ML estimates for materials that may not exist (not first-principles results):

melt-quenched amorphous Ti23Se46S31 was studied in ML-r2SCAN+rVV10 (remark: a learned potential made the glass), where its energy of formation ΔEf equals -0.77 eV/atom. Within ML-r²SCAN, a-Fe68Zr10B22 (remark: a learned potential made the glass) is found to have an energy of formation ΔEf of -0.03 eV/atom. Within ML-r2SCAN+rVV10, melt-quenched amorphous La0.65Ca0.22Si0.13O0.61N0.563 (remark: a learned potential made the glass) is found to have an energy of formation ΔEf of -2.41 eV/atom. Within ML-r2SCAN+rVV10, melt-quenched amorphous 44ZrO2-36TiO2-20BaO (mol%) (remark: a learned potential made the glass) is found to have an energy of formation ΔEf of -3.51 eV/atom. Within ML-r²SCAN, a-Ni46Y45Si9 (remark: a learned potential made the glass) is found to have an energy of formation ΔEf of -0.37 eV/atom. a-Au75Co25 was studied in ML-r²SCAN (remark: a learned potential made the glass), where its energy of formation ΔEf equals 0.09 eV/atom. melt-quenched amorphous Ga0.61Zr0.39O0.83N0.577 was studied in ML-r2SCAN+rVV10 (remark: a learned potential made the glass), where its energy of formation ΔEf equals -1.97 eV/atom. melt-quenched amorphous Mo16C84 (density 2.171 g/cm³) was studied in ML-r2SCAN+rVV10 (remark: a learned potential made the glass), where its energy of formation ΔEf equals 0.51 eV/atom.